formula & space group & functional & static k value \\
\hline
BaSrSn$_2$S$_4$ & P$\bar{1}$, no. 2 & ML-r²SCAN and r²SCAN+rVV10 & 18.7 \\
CsK$_2$PaF$_8$ & I$\bar{4}$m2, no. 119 & ML-r²SCAN & 7.1 \\